# Properties predicted by machine learning for materials that may not exist

When the (10-10) facet of hexagonal Ni<sub>3</sub>O (space group P6<sub>3</sub>22, #182) is calculated with ML-r²SCAN, the scalar surface stress ½ Tr f (positive if tensile) is 1.25 N/m.

When the (001) facet of monoclinic ordered PtGa<sub>0.5</sub>In<sub>0.5</sub> (space group P2<sub>1</sub>/m, #11) is calculated with ML-r²SCAN, the scalar surface stress ½ Tr f (positive if tensile) is 0.45 N/m.

When the (20-1) facet of monoclinic Re<sub>2</sub>Bi<sub>3</sub> (space group C2/m, #12) is calculated with ML-r²SCAN, the scalar surface stress ½ Tr f (positive if tensile) is 0.19 N/m.

We ran ML-r²SCAN on the (01-1) facet of triclinic Zn<sub>3</sub>Cd<sub>2</sub>HgS<sub>6</sub> (space group P-1, #2) and found that its scalar surface stress ½ Tr f (positive if tensile) is 0.16 N/m.

When the (0001) facet of rhombohedral ZrMgN<sub>2</sub> (space group R-3m, #166) is calculated with ML-r²SCAN, the scalar surface stress ½ Tr f (positive if tensile) is -1.66 N/m.

We ran ML-r²SCAN on the (100) facet of cubic ScNiBi (space group F-43m, #216) and found that its scalar surface stress ½ Tr f (positive if tensile) is 0.25 N/m.

We ran ML-r²SCAN on the (001) facet of tetragonal GdRu<sub>2</sub>Ge<sub>2</sub> (space group I4/mmm, #139) and found that its scalar surface stress ½ Tr f (positive if tensile) is 0.34 N/m.

When the (100) facet of triclinic AlV<sub>2</sub>Se<sub>4</sub> (space group P-1, #2) is calculated with ML-r2SCAN+rVV10, the scalar surface stress ½ Tr f (positive if tensile) is 0.61 N/m.

When the (101) facet of tetragonal Zn<sub>2</sub>As (space group P4/nmm, #129) is calculated with ML-r²SCAN, the scalar surface stress ½ Tr f (positive if tensile) is 0.36 N/m.

When the (023) facet of orthorhombic SrLaCuS<sub>3</sub> (space group Cmcm, #63) is calculated with ML-r²SCAN, the scalar surface stress ½ Tr f (positive if tensile) is 0.65 N/m.

We ran ML-r²SCAN on the (101) facet of monoclinic Sr<sub>5</sub>Te<sub>2</sub>O<sub>10</sub> (space group Cc, #9) and found that its scalar surface stress ½ Tr f (positive if tensile) is 0.39 N/m.

We ran ML-r²SCAN on the (110) surface of Ca2Ir5AlB2 (space group P4/mbm) and found that its scalar surface stress ½ Tr f (positive if tensile) is 2.35 N/m.

We ran ML-r²SCAN on the (1-10) surface of MgGeF4 (space group P-1) and found that its scalar surface stress ½ Tr f (positive if tensile) is 0.34 N/m.

When the (001) facet of monoclinic Y<sub>3</sub>Sc<sub>7</sub> (space group C2/m, #12) is calculated with ML-r²SCAN, the scalar surface stress ½ Tr f (positive if tensile) is 0.54 N/m.

When the (100) surface of F4H5LiO2 (space group C2/c) is calculated with ML-r2SCAN+rVV10, the scalar surface stress ½ Tr f (positive if tensile) is 0.13 N/m.

When the (10-12) facet of hexagonal Fe<sub>5</sub>P<sub>3</sub> (space group P6<sub>3</sub>/mcm, #193) is calculated with ML-r²SCAN, the scalar surface stress ½ Tr f (positive if tensile) is 1.33 N/m.